Crystal, Space group, System, Method, Remark, Result
BaSrNiZn, R3m, (11-20) surface, an ML model of the study of adsorption in HSE06+D4 (starting from r2SCAN's structures), -, adsorption energy of oxygen from HSE06 with the D4 dispersion correction -2.03 eV
Y13Cu18Sn15Ge2Ru6, "Immm, #71", -, ML-GGA-PBEsol, -, predicted energy band gap 0.00 eV
BeAl2GeO6, "Pnma, #62", "Al–Ge antisite pair, charge: 0", ML-r²SCAN, -, formation energy of a close antisite pair 0.66 eV
Bi2(SO4)3(100) surface, "C2/c, #15", -, ML-r²SCAN, -, ionization potential 8.25 eV
Sn5Ge3O11, "R3, #146", -, ML-HSE, -, high-frequency relative permittivity 4.14
P63/mmc Mg(0001) on Pmc21 ScAlN2(010) [wurtzite (10-10)], -, -, ML-r2SCAN+rVV10, this method failed a lab check, interface separation energy 1.44 J/m^2
Tl23CuCd4H32, Cmmm, -, ML-HSEsol, -, predicted energy band gap 1.10 eV
SiTeSe, "P-421c, #114", In_Te, ML-r2SCAN with HSE06 band edges, further charges may be stable, trap level E_t − E_v (+/0) 0.80 eV
Ti4SeN3, "P2/c, #13", "Se–N antisite pair, charge: 0", ML-r²SCAN, -, formation energy of a close antisite pair 4.37 eV
amorphous H33N37Ni16Si14 (2.261 g/cc), -, -, ML-r2SCAN+rVV10, a learned potential made the glass, elastic modulus (E) 116 GPa
Y7Ga7GeS16, "P63/mmc, #194", -, ML-r²SCAN, -, high-frequency relative permittivity 7.49
ScNiIr5Pt12Rh5, "P21/c, #14", -, ML-r²SCAN, -, predicted energy band gap 0.00 eV
GaN–amorphous P0.8Be0.2O2.2 interface, -, -, ML-r2SCAN with hybrid band edges, a learned potential made the glass; this method failed a lab check, conduction band offset (barrier for electrons) 4.83 eV
In0.9375Al0.0625As0.875Sb0.125/MgS0.625Se0.125Te0.25 heterostructure grown on Zn0.6875Cd0.3125Se(001), -, -, ML-HSE06 with spin–orbit coupling, this method failed a lab check, valence band lineup (In0.9375Al0.0625As0.875Sb0.125 measured from MgS0.625Se0.125Te0.25) 1.54 eV
1L ZrNCl/AuIn2(111), -, -, ML-r2SCAN+rVV10 with HSE06 band edges, this method failed a lab check, n-type Schottky barrier 0.16 eV
Ca6Zn5In10Ir9, C2/c, -, ML-r²SCAN, -, predicted energy band gap 0.00 eV